Throughout this document, values are a machine-learned model's estimates of what the named functional would produce, not calculations or measurements. Some random noise has been added.

[surrogate HSE06 hybrid DFT] The complex binding energy (neutral defects, energy released on pairing) for a complex of palladium on a lattice site and zinc at an interstitial site (Pd<sub>Si</sub>–Zn<sub>i</sub>) in Si is about 2.5 eV.
Within surrogate HSE06 hybrid DFT, the E_b (neutral pair from neutral constituents, > 0 is attractive) for Re_{Ge}-Co_{i} in diamond-cubic Ge (Fd-3m) comes to 1.8 eV.
Evaluating the incremental binding energy (separate cluster and interstitial minus the combined complex, all neutral) for F at an interstitial site attached to a dopant-vacancy complex of composition In2V in germanium (Ge) with surrogate HSE06 hybrid DFT gives 1.73 eV.
The pair binding energy (neutral defects, energy cost of separating the pair) for substitutional W adjacent to a Mn interstitial in diamond-cubic germanium (Fd-3m), according to surrogate HSE06 hybrid DFT, is 2.5 eV.
